{"formula": "Zn2Sn2AsP3", "sg": "C2", "case": "interstitial Sc, in the growth that favours it most", "xc": "ML-r²SCAN with HSE06 band edges", "remark": "further charges may be stable", "defect formation energy with EF halfway between the VBM and CBM [eV]": 3.20}
{"formula": "Sr6Bi3P", "sg": "No. 14", "case": "Si_{P}, defect formation energy minimized over growth conditions", "xc": "ML-r²SCAN with HSE06 band edges", "remark": "further charges may be stable", "defect formation energy with EF halfway between the VBM and CBM [eV]": 1.17}